Predictions of a model fitted to DFT for materials that may not exist (not first-principles results).

| Crystal | Symmetry | Functional | Remark | Result |
|---|---|---|---|---|
| junction between β-(Al0.75Ga0.25)2O3 and β-(In0.25Ga0.75)2O3, strained to β-Ga2O3 (010) | - | an ML model of a dielectric-dependent hybrid with spin–orbit coupling | this method failed a lab check | band offset CBM(β-In0.5Ga1.5O3) − CBM(β-Al1.5Ga0.5O3) -1.95 eV |
| Zr2ON2 | Ibca | ML-r2SCAN | - | electronic contribution to the dielectric constant from r2SCAN 7.05 |
| CuNbS2 | P63/mmc | ML-HSE06 | - | predicted electronic band gap 0.37 eV |
| BL TaS3 | - | ML-r²SCAN+rVV10 | this method failed a lab check | ideal work of separation 0.345 J m⁻² |